MgCdZnAs2 (P42/nmc), interstitial As
functional: ML-HSE06
remark: further charges may be stable
transition level above valence band (+1/0): 0.51 eV

SrSO₄ (strontium sulphate) (#63), C substituting for O
functional: ML-r²SCAN with HSE06 band edges
remark: further charges may be stable
transition level above valence band (+1/0): 3.05 eV

AgIn₂PSe₂ (#119), interstitial Li atom
functional: ML-HSE06
remark: further charges may be stable
transition level above valence band (+1/0): 0.85 eV

Li₂Ca₂SiTe (#14), Cu substituting for Li
functional: ML-HSE06
remark: further charges may be stable
transition level above valence band (+1/0): 0.09 eV

ordered In₀.₅Ga₀.₅As₀.₅P₀.₅ (#73), antisite As on the Ga sublattice
functional: ML-r²SCAN+rVV10 with HSE06 band edges
remark: further charges may be stable
transition level above valence band (+1/0): 0.76 eV

ScP (scandium monophosphide) (#186), antisite Sc on the P sublattice
functional: ML-r²SCAN with HSE06 band edges
remark: further charges may be stable
transition level above valence band (+1/0): 0.81 eV

MgBe₇Al₇Sn₈N₂₃ (#9), antisite Al on the Be sublattice
functional: ML-r²SCAN with HSE06 band edges
remark: further charges may be stable
transition level above valence band (+1/0): 3.15 eV

Ca2BeSiF2 (P63/mmc), N on F's site
functional: ML-r²SCAN with HSE06 band edges
remark: further charges may be stable
transition level above valence band (+1/0): 0.12 eV

Ba₃AlO₃NH₂ (#64), H vacancy
functional: ML-r²SCAN+rVV10 with HSE06 band edges
remark: further charges may be stable
transition level above valence band (+1/0): 1.61 eV

Ba₂In₂O₅ (barium indium oxide) (#12), interstitial Ba
functional: ML-HSE06
remark: further charges may be stable
transition level above valence band (+1/0): 2.80 eV

RhF₃ (rhodium(III) fluoride) (#167), interstitial Cl atom
functional: ML-r²SCAN with HSE06 band edges
remark: further charges may be stable
transition level above valence band (+1/0): 1.12 eV

Sr₃Mg₃Ta₂P₂O₁₆ (#2), O vacancy
functional: ML-HSE06
remark: further charges may be stable
transition level above valence band (+1/0): 4.22 eV

Sr₂BiScO₆ (#14), Ni substituting for Sc
functional: ML-HSE06
remark: further charges may be stable
transition level above valence band (+1/0): 1.03 eV

Ag₂MgGeO₄ (#82), S substituting for Ge
functional: ML-HSE06
remark: further charges may be stable
transition level above valence band (+1/0): 1.26 eV

Ge₆H₄CsNO₃ (#14), N vacancy
functional: ML-r²SCAN+rVV10 with HSE06 band edges
remark: further charges may be stable
transition level above valence band (+1/0): 0.88 eV

YScTe₃ (#12), Te vacancy
functional: ML-DD-RSH-CAM
remark: further charges may be stable
transition level above valence band (+1/0): 0.82 eV

K2SbNbO6 (R3), K on Nb's site
functional: ML-r²SCAN with HSE06 band edges
remark: further charges may be stable
transition level above valence band (+1/0): 1.39 eV

MgGaAlTe₄ (#125), Te vacancy
functional: ML-r²SCAN+rVV10 with HSE06 band edges
remark: further charges may be stable
transition level above valence band (+1/0): 0.73 eV

RhSnS (#14), N substituting for S
functional: ML-r²SCAN with HSE06 band edges
remark: further charges may be stable
transition level above valence band (+1/0): 0.07 eV

CaSi(PO₄)₂ (#12), interstitial P
functional: ML-HSE06
remark: further charges may be stable
transition level above valence band (+1/0): 4.52 eV

Na2AuSb (Cmcm), Ca on Na's site
functional: ML-HSE06
remark: further charges may be stable
transition level above valence band (+1/0): 0.68 eV

xenotime terbium orthophosphate, C substituting for O
functional: ML-DD-RSH-CAM
remark: further charges may be stable; 4f levels left out
transition level above valence band (+1/0): 3.67 eV

ordered Mg₀.₅Cd₀.₅S (#156), Br substituting for S
functional: ML-HSE06
remark: further charges may be stable
transition level above valence band (+1/0): 2.98 eV

SrBi₂HfO₆ (#150), interstitial O
functional: ML-HSE06
remark: further charges may be stable
transition level above valence band (+1/0): 0.69 eV

AgHg2AlSe4 (I-42m), Zn on Al's site
functional: ML-HSE06
remark: further charges may be stable
transition level above valence band (+1/0): 0.09 eV

SrF₂ (strontium difluoride) (#225), Mg substituting for Sr
functional: ML-DD-RSH-CAM
remark: further charges may be stable
transition level above valence band (+1/0): 3.63 eV

La₅O₂NSe₄ (#12), Pm substituting for La
functional: ML-HSE06
remark: further charges may be stable; 4f levels left out
transition level above valence band (+1/0): 0.12 eV

Ba₂CaH₆ (#64), Ca vacancy
functional: ML-r²SCAN with HSE06 band edges
remark: further charges may be stable
transition level above valence band (+1/0): 1.34 eV

ordered ZnSn₀.₅Ge₀.₅P₂ (#82), P vacancy
functional: ML-r²SCAN with HSE06 band edges
remark: further charges may be stable
transition level above valence band (+1/0): 0.57 eV

Na₂HfSi₂O₇ (#2), Nb substituting for Hf
functional: ML-r²SCAN with HSE06 band edges
remark: further charges may be stable
transition level above valence band (+1/0): 3.96 eV

Cs₂BaNi₂S₄ (#12), S vacancy
functional: ML-r²SCAN+rVV10 with HSE06 band edges
remark: further charges may be stable
transition level above valence band (+1/0): 1.04 eV

K2Pb(SO4)2 (R-3m), Hg on Pb's site
functional: ML-HSE06
remark: further charges may be stable
transition level above valence band (+1/0): 1.12 eV